| Compound | Symmetry | Case | Functional | Remark | Result |
|---|---|---|---|---|---|
| GaO(NO3) | Pnma, no. 62 | (101) surface plane | ML-r2SCAN meta-GGA | - | ionization potential 8.01 eV |
| ThMn2O6 | P3m1, no. 156 | - | ML-HSE06 hybrid DFT | - | predicted band gap 3.55 eV |
| Si4H12C4N6O3 | P-1, no. 2 | - | ML-HSE06 hybrid DFT | - | predicted band gap 5.88 eV |
| C2/m Ni3Sn4(100) on I4/m Ba2CaWO6(101) | - | - | ML-r²SCAN+rVV10 with HSE06 band edges | this method failed a lab check | electron barrier 1.24 eV |
| Sc4Rh3 | R-3m | - | ML-r2SCAN meta-GGA | - | formation energy -0.89 eV per atom |
| Mg5Zn2Cd3Se10 | C2 | - | ML-r2SCAN meta-GGA | - | bulk modulus 53 GPa |
| amorphous C83H11Mg6 at 2.051 g/cm³ | - | - | ML-r²SCAN+rVV10 | a learned potential made the glass | formation energy 0.38 eV/atom |
| Zr4InC2 | Cmcm, no. 63 | - | ML-r2SCAN meta-GGA | - | plasma frequency 3.27 eV |
| InP/In0.25Al0.75As0.5Sb0.5 heterojunction, strained to AlAs0.4375Sb0.5625 (001) | - | - | ML-HSE06+SOC | this method failed a lab check | hole barrier from the first layer into the second -0.51 eV |
| cubic C(110) with a rhombohedral Ga2O3(10-11) overlayer, lattice match 2 | - | - | ML-r²SCAN+rVV10 with HSE06 band edges | - | valence offset (film less substrate) -2.08 eV |
| Ni12Ti2Ga7 | P-6, no. 174 | - | ML-r2SCAN meta-GGA | - | predicted band gap 0.00 eV |
| amorphous Si46Cu37B17 oxide | - | - | ML-r²SCAN+rVV10 | a learned potential made the glass | density 3.01 g/cm³ |
| Nb(110)/diamond-type C(001) | - | - | ML-r²SCAN+rVV10 with HSE06 band edges | - | electron barrier 4.18 eV |
| (001)-oriented SiSO4 surface | P21, no. 4 | from the bulk band edges | ML-HSE06 hybrid DFT | - | ionization potential 8.75 eV |
| C22H14O | P-1, no. 2 | - | ML-r2SCAN meta-GGA | - | mean electron effective mass 6.0 electron masses |
| a-Hf0.9P0.1O2.05 on a 1L-MoS2 substrate | - | - | ML-r²SCAN with hybrid band edges | a learned potential made the glass; this method failed a lab check | electron barrier 2.37 eV |